Values estimated by a neural network.

Compound; Symmetry; Case; Theory; Result
Mg3ZnCr6Ga2S16; R-3m; at 300 K; ML-r²SCAN+rVV10; median group velocity of heat-carrying phonons 3.23 km s⁻¹
Pd6Mg5Ga; Immm; -; ML-DFT (r2SCAN); root-mean-square Fermi velocity 8.5 ×10⁵ m/s